Calculated results with some random noise added

| formula | symmetry | system | theory | remark | result |
|---|---|---|---|---|---|
| SrTiO3 | I4/mcm | Be migration by the interstitial mechanism, tetragonal, charge +2 | approximate DFT-r2SCAN | - | migration barrier (in all three dimensions) 0.99 eV |
| beta-gallia | C2/m | substitutional Be on the Ga site neighboring substitutional Li on the Ga site | approximate DFT-HSE06 | the host may rearrange around Be_Ga–Li_Ga(+1) | binding energy (positive if they attract) (Be_Ga(0) + Li_Ga(+1) → Be_Ga–Li_Ga(+1)) 0.9 eV |
| aluminium nitride (AlN) | - | substitutional Hf on the Al site neighboring substitutional Ti on the Al site | approximate DFT-HSE06 | - | binding energy (positive if they attract) (between neutral defects) 0.76 eV |
| wurtzite ZnO | P63mc | Si on Zn's site next to a vacancy of Zn | approximate DFT-HSE06 | - | binding energy (positive if they attract) (Fermi level at the valence band's top) 1.02 eV |
| 3C-carborundum | F$\bar{4}$3m | interstitial Li diffusion, 1+ charge state | approximate DFT-r2SCAN | - | migration barrier (in all three dimensions) 2 eV |
| gallium(III) arsenide (GaAs) | - | Ga antisite on the As site neighboring substitutional O on the As site | approximate DFT-HSE06 | at or just beyond a band edge in HSE06 | transition level above valence band (+2/+1) -0.23 eV |
| corundum aluminium oxide | R$\bar{3}$c | interstitial Cl diffusion, 1+ charge state | approximate DFT-r2SCAN | - | migration barrier (in all three dimensions) 1.81 eV |
| hexagonal boron nitride | P6$_3$/mmc | interstitial Zn diffusion, 2+ charge state | approximate DFT-r2SCAN | - | migration barrier (within the (0 0 1) plane) 0.34 eV |
| polar orthorhombic hafnium dioxide | Pca2$_1$ | V$_\text{O}$-mediated S$_\text{O}$ diffusion, 2+ charge state | approximate DFT-r2SCAN | - | migration barrier (along [0 0 1]) 1.59 eV |
| diamond (carbon) | - | Sn substitutional neighboring interstitial H | approximate DFT-HSE06 | - | binding energy (positive if they attract) (Sn_C(0) + H_i(0) → Sn_C–H_i(0)) 0.05 eV |
| wurtzite GaN | P63mc | Li on Ga's site next to interstitial Li | approximate DFT-HSE06 | - | transition level above valence band (0/-1) 0 eV |
| bixbyite yttrium(III) oxide | Ia$\bar{3}$ | V$_\text{O}$-mediated S$_\text{O}$ diffusion, neutral charge state | approximate DFT-HSE06 | At the highest saddle the closed shell isn't the lowest electronic state | migration barrier (in all three dimensions) 2.94 eV |
| rutile stannic oxide | P4$_2$/mnm | substitutional F on the O site neighboring substitutional Sb on the Sn site | approximate DFT-HSE06 | at or just beyond a band edge in HSE06 | transition level above valence band (+2/0) 2.97 eV |
| α-SnO | P4/nmm | In on Sn's site next to Y on Sn's site | approximate DFT-HSE06 | - | binding energy (positive if they attract) (In_Sn(-1) + Y_Sn(+1) → In_Sn–Y_Sn(0)) 0.48 eV |
| diamond cubic Si | Fd-3m | Al on Si's site next to Sb on Si's site | approximate DFT-HSE06 | - | binding energy (positive if they attract) (Fermi level at the conduction band's bottom) 0.98 eV |
| zinc-blende SiGe | F-43m | B on Ge's site next to Ga on Si's site, an ordered alloy | approximate DFT-HSE06 | - | binding energy (positive if they attract) (B_Ge(-1) + Ga_Si(-1) → B_Ge–Ga_Si(-2)) -0.37 eV |
| α-quartz silicon dioxide | P3$_2$21 | substitutional C on the O site neighboring substitutional C on the Si site | approximate DFT-HSE06 | - | binding energy (positive if they attract) (C_O(+2) + C_Si(0) → C_O–C_Si(+2)) 3.59 eV |
| BeO | P63mc | Ru migration by the interstitial mechanism, wurtzite, charge +1, unpaired electrons: 1 | approximate DFT-HSE06 | - | migration barrier (within the (0 0 1) plane) 1.55 eV |
| HfZrO4 | Pc | Ga on Hf's site next to La on Zr's site, an ordered alloy | approximate DFT-HSE06 | the host may rearrange around Ga_Hf–La_Zr(0) | transition level above valence band (0/-2) 1.6 eV |
| rutile GeO2 | P42/mnm | vacancy of O next to a vacancy of O | approximate DFT-HSE06 | - | binding energy (positive if they attract) (v_O(0) + v_O(0) → v_O–v_O(0)) 0.89 eV |